Machine-learning estimates, not calculations

- HfB₂(0001) deposited on ZrTe₂(0001): ML-predicted r2SCAN+rVV10 work of separation W_sep 2 J m-2
- LuIr₂(100) deposited on Cs₂TeCl₆(100): ML-predicted r2SCAN+rVV10 (remark: this method failed a lab check: work of separation) work of separation W_sep 0.5 J m-2
- Hf₂Ge(211) deposited on rhombohedral CuAlO₂(01-12): ML-predicted r2SCAN+rVV10 (remark: this method failed a lab check: work of separation) work of separation W_sep 1.7 J m-2
- Hf₃AlN(001) deposited on Sr₂TiO₄(110): ML-predicted r2SCAN+rVV10 (remark: this method failed a lab check: work of separation) work of separation W_sep 1.6 J m-2
- Ti₂AlC(0001) deposited on Cr₅B₃(112): ML-predicted r2SCAN+rVV10 work of separation W_sep 5.1 J m-2
- Pt(111) deposited on CuGaTe₂(110): ML-predicted r2SCAN+rVV10 (remark: this method failed a lab check: work of separation) work of separation W_sep 2 J m-2
- Ti₅Al₂C₃(0001) deposited on CaMoO₄(001): ML-predicted r2SCAN+rVV10 (remark: this method failed a lab check: work of separation) work of separation W_sep 3.1 J m-2
- R-3m PtTe(0001) on I4/mmm Y2BiO2(101): ML-predicted r2SCAN+rVV10 work of separation W_sep 0.9 J m-2
- Ga(111) deposited on CoGa₃(100): ML-predicted r2SCAN+rVV10 work of separation W_sep 2 J m-2
- Ti₂C(111) deposited on Ga₄GeO₈(20-1): ML-predicted r2SCAN+rVV10 (remark: this method failed a lab check: work of separation) work of separation W_sep 4.2 J m-2
- Fm-3m ScSb(100) on I-42d AgGaSe2(110): ML-predicted r2SCAN+rVV10 (remark: this method failed a lab check: work of separation) work of separation W_sep 0.8 J m-2
- WSi₂(001) deposited on Sr₂Ru₃O₁₀(100): ML-predicted r2SCAN+rVV10 work of separation W_sep 2.6 J m-2
- Nb₅Se₄(110) deposited on Ti₂N(111): ML-predicted r2SCAN+rVV10 work of separation W_sep 2.4 J m-2
- Au(100) deposited on IrGe(011): ML-predicted r2SCAN+rVV10 work of separation W_sep 2.2 J m-2
- Pb(001)/Ti-terminated Ti₅Si₃(10−11) interface: ML-predicted r2SCAN+rVV10 (remark: this method has passed no lab check, and failed one on pairs that react) work of separation W_sep 1.9 J m-2
- Ac(110) deposited on BaSnO₃(110): ML-predicted r2SCAN+rVV10 (remark: this method failed a lab check: work of separation) work of separation W_sep 3.2 J m-2
- SrTl(100) deposited on SrRuO₃(010): ML-predicted r2SCAN+rVV10 work of separation W_sep 4.1 J m-2
- NbAs₂(001) deposited on RhF₃(01-12): ML-predicted r2SCAN+rVV10 (remark: this method failed a lab check: work of separation) work of separation W_sep 3 J m-2
- Au(110) deposited on ZnGa₂O₄(100): ML-predicted r2SCAN+rVV10 (remark: this method failed a lab check: work of separation) work of separation W_sep 1.1 J m-2
- Fm-3m SrF2(110) on Fm-3m PbF2(110): ML-predicted r2SCAN+rVV10 work of separation W_sep 1.2 J m-2
- Ti₂C(100) deposited on LaSeF(10-10): ML-predicted r2SCAN+rVV10 (remark: this method failed a lab check: work of separation) work of separation W_sep 1.1 J m-2
- TaB(010) deposited on Ti₃AlC₂(0001): ML-predicted r2SCAN+rVV10 work of separation W_sep 5.4 J m-2
- BiAlO₃(11-20) deposited on NdAlO₃(10-14): ML-predicted r2SCAN+rVV10 work of separation W_sep 3.4 J m-2
- I4/mmm Ba2ZrS4(001) on P43212 Y2Ge2O7(001): ML-predicted r2SCAN+rVV10 work of separation W_sep 0.8 J m-2
- Al(001)/WO₃(001) interface: ML-predicted r2SCAN+rVV10 (remark: this method failed a lab check: a work of adhesion's change between two substrates) work of separation W_sep 1.5 J m-2
- C2/m ZnV2O6(001) on P42/mnm TiO2(100): ML-predicted r2SCAN+rVV10 work of separation W_sep 0.7 J m-2
- Au(001)/YAlO₃(100) interface: ML-predicted r2SCAN+rVV10 (remark: this method failed a lab check: a work of adhesion's change between two substrates) work of separation W_sep 1 J m-2
- Pd₃S(001) deposited on YIr₂(110): ML-predicted r2SCAN+rVV10 work of separation W_sep 4 J m-2
- Pm-3m CoAl(100) on C2/m CuAl(10-1): ML-predicted r2SCAN+rVV10 work of separation W_sep 5.1 J m-2
- P213 PdGa(100) on Pm-3m HoMg(110): ML-predicted r2SCAN+rVV10 work of separation W_sep 2.7 J m-2
- HoTl(110) deposited on Ti₆O(10-10): ML-predicted r2SCAN+rVV10 work of separation W_sep 2.9 J m-2
- Na(110) deposited on Zr(10-11): ML-predicted r2SCAN+rVV10 work of separation W_sep 1.3 J m-2